LiCa4YZn2S8 [C2/m] was studied in ML-DFT-r2SCAN, where its V/N equals 21.6 Å3/atom. Na2MgFe [P-43m, cubic] was studied in ML-DFT-r2SCAN, where its V/N equals 25.7 Å3/atom. SrRhScAs [P4/nmm, tetragonal] was studied in ML-DFT-r2SCAN, where its V/N equals 23.6 Å3/atom. Within ML-DFT-r2SCAN, V12Rh3Ir [Pmmm, orthorhombic] is found to have a V/N of 13.3 Å3/atom. NaHgOCl [Pmma, orthorhombic] was studied in ML-r²SCAN+rVV10, where its V/N equals 19.7 Å3/atom. HGa3O3 [C2/m, monoclinic] was studied in ML-DFT-r2SCAN, where its V/N equals 12.5 Å3/atom. Within ML-r²SCAN+U, W(SO4)S [P4/nmm, tetragonal] is found to have a V/N of 15.5 Å3/atom. Ca3Tm2CdB6W [P4mm, tetragonal] was studied in ML-DFT-r2SCAN, where its V/N equals 17.1 Å3/atom. Within ML-DFT-r2SCAN, SrBa2Bi2 [P4/mbm] is found to have a V/N of 43.0 Å3/atom. RbDyZrSe4 [R-3, rhombohedral] was studied in ML-vdW-DF3-opt2, where its V/N equals 31.4 Å3/atom. Rb2Ba2O3 [Pmn2_1, orthorhombic] was studied in ML-r²SCAN+rVV10, where its V/N equals 24.9 Å3/atom. Within ML-DFT-r2SCAN, Ca3DyAlGe3 [I4/mcm, tetragonal] is found to have a V/N of 24.5 Å3/atom.